# Machine-learning estimates for materials that may not exist (not simulated directly)

Calculations on cubic Pd(111) on rhombohedral AgScO2(01-12) with ML-r²SCAN+rVV10 with HSE06 band edges (remark: this method failed a lab check) yield a Schottky barrier to the conduction band of 1.82 eV.